Neural-network predictions for known or invented materials (not first-principles results):

* AuPd on amorphous HfO2: ML-DFT-r2SCAN (remark: a learned potential made the glass; this method failed a lab check) Φ<sub>m</sub>,eff 5.02 eV
* orthorhombic barium metagermanate, Al<sub>Ge</sub> defect: ML-DD-RSH-CAM (remark: further charges may be stable) (-1/0) acceptor level above the valence band 3.20 eV
* hexagonal BaHf<sub>6</sub>Ti<sub>2</sub>CdSe<sub>18</sub> (No. 176), Se<sub>Cd</sub> defect, optimal growth conditions for forming the defect: ML-r2SCAN+rVV10 with HSE06 band edges (remark: further charges may be stable) defect formation enthalpy with the Fermi energy at midgap 1.01 eV
* amorphous Al59Ca23La18 oxide: ML-r2SCAN+rVV10 (remark: a learned potential made the glass) tensile modulus 98 GPa
* monolayer WSe<sub>2</sub> on a Ni (100) electrode: ML-r2SCAN+rVV10 with HSE06 band edges (remark: this method failed a lab check) electron injection barrier 0.84 eV
* WAg<sub>3</sub>–amorphous HfSiO<sub>4</sub> interface: ML-DFT-r2SCAN (remark: a learned potential made the glass; this method failed a lab check) Φ<sub>m</sub>,eff 4.17 eV
* hexagonal YRu<sub>3</sub>B<sub>2</sub> (No. 191): ML-DFT-r2SCAN ρ(300 K) 36.3 μΩ cm
* non-crystalline Ge<sub>17</sub>As<sub>22</sub>Te<sub>26</sub>Se<sub>35</sub>: ML-r2SCAN with HSE06's shift (remark: a learned potential made the glass; this method failed a lab check) estimated optical band gap (Tauc) 1.07 eV
* rhombohedral SrLa<sub>2</sub>Ge (No. 166): ML-DFT-r2SCAN ρ(300 K) 110 μΩ cm
* non-crystalline Ge<sub>30</sub>Si<sub>9</sub>S<sub>61</sub>: ML-DFT-HSE06 (remark: a learned potential made the glass) estimated E<sub>g</sub> (without band tails) 2.81 eV
* bilayer CoC2O2S2: ML-r2SCAN+rVV10 (remark: this method failed a lab check) work of separation W<sub>sep</sub> 0.213 J m⁻²
* InGaP<sub>2</sub> (001)–YIn<sub>3</sub> interface: ML-r2SCAN with HSE06 band edges (remark: this method failed a lab check) electron injection barrier 0.51 eV
* monolayer InSe on a NiAl (110) electrode: ML-r2SCAN+rVV10 with HSE06 band edges (remark: this method failed a lab check) electron injection barrier 0.49 eV
* CdS/InAs<sub>1−x</sub>P<sub>x</sub> (x = 0.3125) heterojunction on a (001) InP substrate: ML-HSE06 + SOC (remark: this method failed a lab check) valence-band edge of the first layer above that of the second layer -1.33 eV
* amorphous SiO2/HfO2 with an oxide layer of Tb: ML-DFT-r2SCAN (remark: a learned potential made the glass; this method failed a lab check; the HfO2 is largely crystalline) threshold-voltage change (ΔV<sub>TH</sub>) -0.410 V
* Au (111)/Gd<sub>2</sub>Ti<sub>2</sub>O<sub>7</sub> (110): ML-r2SCAN+rVV10 with HSE06 band edges (remark: this method failed a lab check; 4f levels left out) electron injection barrier 1.66 eV
* monoclinic LiInSi<sub>2</sub>Te<sub>6</sub> (No. 15), Sn<sub>In</sub> defect: ML-DD-RSH-CAM (remark: further charges may be stable) (-1/0) acceptor level above the valence band 0.84 eV
* monoclinic C<sub>13</sub>H<sub>13</sub>ClN<sub>2</sub>O<sub>2</sub> (No. 4): ML-r2SCAN+rVV10 effective mass (holes) 9.3 mₑ
* triclinic Y<sub>2</sub>ZnPdO<sub>6</sub>(-1 1 1) (No. 2): ML-DFT-r2SCAN ionisation energy 5.98 eV
* triclinic Ge<sub>2</sub>Bi<sub>2</sub>O<sub>7</sub>(1 -1 1) (No. 2), from the bulk band edges: ML-DFT-r2SCAN ionisation energy 7.01 eV
* TlZnAgSnS4 (I-42m), (102) surface, from the bulk band edges: ML-r2SCAN+rVV10 ionisation energy 5.61 eV
* ZrIr<sub>3</sub> (111)/MgPSe<sub>3</sub> (0001): ML-r2SCAN+rVV10 with HSE06 band edges (remark: this method failed a lab check) electron injection barrier 1.57 eV
* amorphous Al54Ni33Si13 oxide: ML-r2SCAN with HSE06's shift (remark: a learned potential made the glass; this method failed a lab check) estimated optical band gap (Tauc) 4.69 eV
* GaN (F-43m), C on N's site: ML-DFT-HSE06 (remark: further charges may be stable) (-1/0) acceptor level above the valence band 0.97 eV
* cubic Nd<sub>3</sub>SiC (No. 221): ML-r2SCAN+rVV10 bulk modulus 80 GPa
* tetragonal As<sub>2</sub>Se (No. 121): ML-r2SCAN+rVV10 rigidity modulus 14.3 GPa
* tetragonal Sc<sub>2</sub>NbVW<sub>12</sub> (No. 132): ML-DFT-r2SCAN formation energy per atom 0.03 eV atom⁻¹
* trigonal terbium oxysulfide(11-22) (No. 164), from the bulk band edges: ML-DFT-HSE06 (remark: 4f levels left out) ionisation energy 6.07 eV
* monolayer SnSe<sub>2</sub> on a RuO<sub>2</sub> (110) electrode: ML-r2SCAN+rVV10 with HSE06 band edges (remark: this method failed a lab check) electron injection barrier 0.43 eV
* monoclinic Pb<sub>5</sub>Bi<sub>2</sub>S<sub>8</sub> (No. 12), neutral V<sub>S</sub> defect, S-rich conditions: ML-r2SCAN+rVV10 formation energy E<sub>f</sub> 1.92 eV
* FeNi3Si2P10 (P-1): ML-DFT-r2SCAN ω<sub>p</sub> 1.68 eV
* non-crystalline 87SiO<sub>2</sub>·9.3HfO<sub>2</sub>·3.6B<sub>2</sub>O<sub>3</sub>: ML-r2SCAN+rVV10 (remark: a learned potential made the glass) volumetric mass density 2.69 g/cm³